# Properties predicted by machine learning (not first-principles results)

We ran ML-r²SCAN with HSE06 band edges on substitutional Mg on the Cu site (MgCu) in CuErS2 (Pnma) (under the most favorable growth conditions for the defect) (remark: further charges may be stable) and found that its defect formation enthalpy with the Fermi energy at midgap is 1.13 eV.
We ran an ML model of the study of a defect (r²SCAN, against HSE06's band edges, with one trapped carrier's self-interaction removed) on substitutional P on the Se site (PSe) in Be2ZnSe3 (Cc) (remark: further charges may be stable) and found that its defect formation energy (DFE) with E_F at the center of the band gap, under defect-favoring growth conditions is 0.19 eV.
When an Ir-site vacancy (VIr) in Ir6Sc17FeO36 (I4_1/a) (under the most favorable growth conditions for the defect) is calculated with ML-r²SCAN with HSE06 band edges (remark: further charges may be stable), the defect formation enthalpy with the Fermi energy at midgap is 0.24 eV.
When a Co interstitial (Co_i) in barium titanate (R3m) is calculated with an ML model of the study of a defect (r²SCAN, against HSE06's band edges, with one trapped carrier's self-interaction removed) (remark: further charges may be stable), the defect formation energy (DFE) with E_F at the center of the band gap, under defect-favoring growth conditions is 2.56 eV.
We ran an ML model of the study of a defect (r²SCAN+rVV10, against HSE06's band edges) on a Ho substitutional on Cu in CuGd<sub>2</sub>RbS<sub>3</sub>Se (Cmcm, no. 63) (remark: further charges may be stable) and found that its defect formation energy (DFE) with E_F at the center of the band gap, under defect-favoring growth conditions is 2.56 eV.
When substitutional Cl on the Se site (ClSe) in Rb4Th2P6Se18 (P-1) (under the most favorable growth conditions for the defect) is calculated with ML-r²SCAN+rVV10 with HSE06 band edges (remark: further charges may be stable), the defect formation enthalpy with the Fermi energy at midgap is 1.07 eV.
We ran ML-r²SCAN+rVV10 with HSE06 band edges on Al on Zn's site in Zn2SeTe (P3m1) (in the growth that favours it most) (remark: further charges may be stable) and found that its defect formation enthalpy with the Fermi energy at midgap is 0.04 eV.
When antisite Li on the Sr sublattice (LiSr) in Mg7Sr4LiON7 (Cmmm) (under the most favorable growth conditions for the defect) is calculated with ML-r²SCAN with HSE06 band edges (remark: further charges may be stable), the defect formation enthalpy with the Fermi energy at midgap is 1.22 eV.